Machine-learning estimates, not calculations

[ML-estimated r2SCAN+rVV10] Bi₂MgO₆(100) [P4₂/mnm]/KI(100) [Fm3̄m] stack: work of separation W_sep = 0.47 J/m^2
[ML-estimated r2SCAN+rVV10] P42/mnm MgF2(110) on Cmc21 Ag2GeS3(010): work of separation W_sep = 0.59 J/m^2
[ML-estimated r2SCAN+rVV10] Sr₂Ta₂O₇(010) [Cmcm]/BiOCl(001) [P4/nmm] stack: work of separation W_sep = 0.38 J/m^2
[ML-estimated r2SCAN+rVV10] As₂SO₆(001) [P2₁2₁2]/TiO₂(100) [P4₂/mnm] stack: work of separation W_sep = 0.42 J/m^2
[ML-estimated r2SCAN+rVV10] GaSb(111)A [F4̄3m]/ZnTe(111)A [F4̄3m] stack: work of separation W_sep = 0.9 J/m^2
[ML-estimated r2SCAN+rVV10] ZnS(110) [F4̄3m]/Ge₂Sb₂Te₅(0001) [P3̄m1] stack: work of separation W_sep = 0.27 J/m^2
[ML-estimated r2SCAN+rVV10] Pm-3m FeNi3(100) on Fm-3m SrCl2(111) (remark: this method failed a lab check: work of separation): work of separation W_sep = 0.66 J/m^2
[ML-estimated r2SCAN+rVV10] CrSb(0001) [P6₃/mmc]/TbTe(100) [Fm3̄m] stack: work of separation W_sep = 1.48 J/m^2